Estimates for ideal, clean interfaces

{"formula": "cubic BeS (110) deposited on tetragonal Zr₃GeO₈ (001)", "xc": "estimated r2SCAN+rVV10", "work of separation W_sep [J m-2]": 1.12}
{"formula": "C2/m Ta2Te3(20-1) on R-3m PtTe(0001)", "xc": "estimated r2SCAN+rVV10", "work of separation W_sep [J m-2]": 0.35}
{"formula": "I4/m Ti5Se4(100) on P42/mnm RuIn3(101)", "xc": "estimated r2SCAN+rVV10", "remark": "this method failed a lab check: work of separation", "work of separation W_sep [J m-2]": 1.43}
{"formula": "TiSi₂ (010) [Cmcm] deposited on rhombohedral NaTmS₂ (101̄4)", "xc": "estimated r2SCAN+rVV10", "remark": "this method failed a lab check: work of separation", "work of separation W_sep [J m-2]": 1.39}
{"formula": "Fm-3m Yb(110) on P6/mmm LaZn5(0001)", "xc": "estimated r2SCAN+rVV10", "work of separation W_sep [J m-2]": 2}
{"formula": "trigonal Ta₂C (011̄1) deposited on hexagonal CuScO₂ (101̄0)", "xc": "estimated r2SCAN+rVV10", "remark": "this method failed a lab check: work of separation", "work of separation W_sep [J m-2]": 2.41}
{"formula": "cubic Mo₃Ge (100) deposited on cubic HfN (100)", "xc": "estimated r2SCAN+rVV10", "work of separation W_sep [J m-2]": 2.98}
{"formula": "orthorhombic Sr₃Sn₂O₇ (100) deposited on tetragonal Pb₂ZrTiO₆ (110) [perovskite (100)]", "xc": "estimated r2SCAN+rVV10", "work of separation W_sep [J m-2]": 2.83}
{"formula": "Pd(001) on LiYF4(101) (scheelite structure)", "xc": "estimated r2SCAN+rVV10", "remark": "this method failed a lab check: a work of adhesion's change between two substrates", "work of separation W_sep [J m-2]": 0.53}
{"formula": "AgMg(110) on KMgF3(110) (cubic perovskite structure)", "xc": "estimated r2SCAN+rVV10", "remark": "this method failed a lab check: a work of adhesion's change between two substrates", "work of separation W_sep [J m-2]": 0.68}
{"formula": "tetragonal FePd (001) deposited on L12 VRh₃ (110)", "xc": "estimated r2SCAN+rVV10", "work of separation W_sep [J m-2]": 5.42}
{"formula": "hexagonal YGa₂ (101̄1) deposited on cubic LaSe (100)", "xc": "estimated r2SCAN+rVV10", "work of separation W_sep [J m-2]": 1.22}
{"formula": "Pm-3m LaCd(110) on P-3m1 CaI2(0001)", "xc": "estimated r2SCAN+rVV10", "remark": "this method failed a lab check: work of separation", "work of separation W_sep [J m-2]": 0.3}
{"formula": "P-3m1 AgScSe2(0001) on Pnma BaCl2(100)", "xc": "estimated r2SCAN+rVV10", "work of separation W_sep [J m-2]": 0.41}
{"formula": "cubic KCl (110) deposited on cubic CdTe (100)", "xc": "estimated r2SCAN+rVV10", "work of separation W_sep [J m-2]": 0.41}
{"formula": "α-Ti₂Se (010) deposited on orthorhombic MoP₂ (010)", "xc": "estimated r2SCAN+rVV10", "work of separation W_sep [J m-2]": 2.39}